Estimates, from a fitted model

Columns: ML-estimated enthalpy of formation [eV/at.]; ML-estimated Young's modulus E [GPa]
EuSeI = -1.8 36.8
Ce0.6La0.4O1.75 = -3.8 176
BrOTb = -3.3 70
Rb3SbTe3 = -0.9 16.1
GeLi8S6 = -1.3 58
Ce5O3 = -2.4 96
BaLi2 = -0.05 11.4
BH6Y = -0.35 70
ClLa2O4Sm = -3.7 108
BiS = -0.30 45.4
Ba4MoO12Rb2Ru2 = -2.3 81
C2Fe2 = 0.08 299
ClH4KO5 = -0.76 21.6
BeCI3 = -0.15 20.0
FeMn2Ni = -0.10 169
W4La5 = 0.11 61
CoSe0.8188S0.0712 = -0.35 113
Se3Sn (Cmcm, #63) = -0.35 37.7
Cs2F6LaNa = -3.6 43.5
Cs3LiMo2O8 = -2.3 29.5
CoFeO3 = -1.5 246
Ir3Sn = -0.17 256
Mg4Cr6SO16 = -2.5 196
Br4Cs2Pd = -1.4 13.1
BiH4K = -0.05 20.4
B6Mo2Ni2Zr = -0.58 415
Ga5Fe3 = -0.18 147
CrInSb3 = -0.10 62
Cl2HgTl = -0.9 19.7
HfB0.68N0.12 = -0.9 316
Li2Mo3Se13W3 = -0.75 85
Al4S4Si = -1.0 73